Surrogate-model predictions

{"compound": "P42/mnm MgH2(110) on Fm-3m Li2Se(110)", "method": "ML-predicted r2SCAN+rVV10", "ideal work of separation [J/m^2]": 0.46}
{"compound": "Nb₂AlC(10-10) (P6₃/mmc) on WTe₂(001) (Pmn2₁)", "method": "ML-predicted r2SCAN+rVV10", "ideal work of separation [J/m^2]": 0.93}
{"compound": "Ba₂SnO₄(001) (I4/mmm) on AlInAs₂(001) (P-4m2) [zincblende (100)]", "method": "ML-predicted r2SCAN+rVV10", "ideal work of separation [J/m^2]": 0.96}
{"compound": "MgWO₄(−111) covered by Sr(001)", "method": "ML-predicted r2SCAN+rVV10", "remark": "this method failed a lab check: a work of adhesion's change between two substrates", "ideal work of separation [J/m^2]": 1.45}
{"compound": "MoP(10-10) (P-6m2) on V₅Si₃(110) (I4/mcm)", "method": "ML-predicted r2SCAN+rVV10", "ideal work of separation [J/m^2]": 4.22}
{"compound": "Zr₅Al₃C(10-10) (P6₃/mcm) on ScPt₃(100) (Pm-3m)", "method": "ML-predicted r2SCAN+rVV10", "ideal work of separation [J/m^2]": 5.11}
{"compound": "V₃S(110) (I-42m) on NaMgAs(001) (P4/nmm)", "method": "ML-predicted r2SCAN+rVV10", "remark": "this method failed a lab check: work of separation", "ideal work of separation [J/m^2]": 0.6}
{"compound": "YCu₅(10-10) (P6/mmm) on ThRh₃(100) (Pm-3m)", "method": "ML-predicted r2SCAN+rVV10", "ideal work of separation [J/m^2]": 4.64}
{"compound": "TbZn(110) (Pm-3m) on BAs(110) (F-43m)", "method": "ML-predicted r2SCAN+rVV10", "remark": "this method failed a lab check: work of separation", "ideal work of separation [J/m^2]": 2.45}
{"compound": "MoO₂(100) (P4₂/mnm) on TiSi₂(010) (Fddd)", "method": "ML-predicted r2SCAN+rVV10", "ideal work of separation [J/m^2]": 2.52}
{"compound": "R-3m Bi(01-15) on I41md TaAs(103)", "method": "ML-predicted r2SCAN+rVV10", "ideal work of separation [J/m^2]": 0.79}
{"compound": "Mo₂GaC(10-12) (P6₃/mmc) on TaB(010) (Cmcm)", "method": "ML-predicted r2SCAN+rVV10", "ideal work of separation [J/m^2]": 4.5}
{"compound": "SiS₂(010) (Ibam) on InGaN₂(010) (Pmc2₁) [wurtzite (10-10)]", "method": "ML-predicted r2SCAN+rVV10", "ideal work of separation [J/m^2]": 0.39}
{"compound": "R-3m Y2C(10-14) on R-3c NdAlO3(01-12)", "method": "ML-predicted r2SCAN+rVV10", "remark": "this method failed a lab check: work of separation", "ideal work of separation [J/m^2]": 1.62}
{"compound": "Sn(100) on LiCl(110) (rock salt structure)", "method": "ML-predicted r2SCAN+rVV10", "remark": "this method failed a lab check: a work of adhesion's change between two substrates", "ideal work of separation [J/m^2]": 0.3}
{"compound": "VSi-terminated V₃Si(001) covered by Ir(111)", "method": "ML-predicted r2SCAN+rVV10", "remark": "this method has passed no lab check, and failed one on pairs that react", "ideal work of separation [J/m^2]": 5.84}
{"compound": "P4/mmm SrNb4O6(001) on P4/mmm MnIr(110)", "method": "ML-predicted r2SCAN+rVV10", "ideal work of separation [J/m^2]": 1.87}
{"compound": "Fm-3m Co(100) on R-3m Sb2Te2Se(0001)", "method": "ML-predicted r2SCAN+rVV10", "remark": "this method failed a lab check: work of separation", "ideal work of separation [J/m^2]": 1.84}
{"compound": "Pa-3 PdSb2(111) on Fd-3m HfW2(111)", "method": "ML-predicted r2SCAN+rVV10", "ideal work of separation [J/m^2]": 4.23}
{"compound": "NdHg(110) (Pm-3m) on SrHg(100) (Pm-3m)", "method": "ML-predicted r2SCAN+rVV10", "ideal work of separation [J/m^2]": 1.52}
{"compound": "RbTmO₂(10-11) (R-3m) on RbDyO₂(10-11) (R-3m)", "method": "ML-predicted r2SCAN+rVV10", "ideal work of separation [J/m^2]": 1.06}
{"compound": "LaRu₂(110) (Fd-3m) on Bi(01-12) (R-3m)", "method": "ML-predicted r2SCAN+rVV10", "ideal work of separation [J/m^2]": 2.25}
{"compound": "MnPd(101) (P4/mmm) on PtTe(0001) (R-3m)", "method": "ML-predicted r2SCAN+rVV10", "ideal work of separation [J/m^2]": 1.52}
{"compound": "LiTl(100) (Pm-3m) on Hf₂S(10-12) (P6₃/mmc)", "method": "ML-predicted r2SCAN+rVV10", "ideal work of separation [J/m^2]": 2.38}